The (100) surface of BaSr6Ca5NbCo8 in Cmmm was studied in ML-DFT-r2SCAN, where its specific surface energy equals 0.41 J m-2.
Within ML-r2SCAN+rVV10, the indium(101)/monolayer indium monoselenide contact is found to have an unrelaxed W_sep of 0.35 J m-2.
Within ML-DFT-r2SCAN, a Ta₅Sb₄ contact on 3C-SiC(110) is found to have an interface energy per unit area of 2.25 J m-2.
Within ML-r2SCAN+U, Vac_Cr⁰ in Bi₄Cr₃RhO₁₂ in No. 146 (Cr-rich) is found to have a formation energy of 6.23 eV.
The (211) surface of Fe2NiTa in Fm-3m was studied in ML-DFT-r2SCAN, where its specific surface energy equals 2.54 J m-2.
amorphous silicon magnesium aluminum oxide (Si₀.₆₅Mg₀.₃Al₀.₀₅O₁.₆₇₅) was studied in ML-r2SCAN+rVV10 (remark: a learned potential made the glass), where its E equals 82 GPa.
Within an ML model of a dielectric-dependent hybrid + SOC, the lead titanate/Sr₀.₅Pb₀.₅TiO₃ heterojunction on a (001) KTaO₃ substrate (remark: this method failed a lab check) is found to have a conduction band offset (Sr₀.₅Pb₀.₅TiO₃ relative to PbTiO₃) of 0.12 eV.
Bi₄Te₃(101̄4) covered by V₃B₄(001) was studied in ML-r2SCAN+rVV10 with HSE06 band edges (remark: this method failed a lab check), where its n-type SBH equals -0.06 eV.
Within ML-DFT-PBEsol, Y₄IrAg in No. 216 is found to have a shear elastic modulus of 24.7 GPa.
Within ML-r2SCAN+rVV10, BeCdGe₂As₄ in No. 4 is found to have an effective hole mass of 0.311 m_e.
CsRbSc₂O₄ in No. 129 was studied in ML-r2SCAN and r2SCAN+rVV10, where its static εr equals 11.6.
Ca₄Ga₅As in No. 6 was studied in ML-DFT-r2SCAN, where its plasma frequency ωp equals 2.68 eV.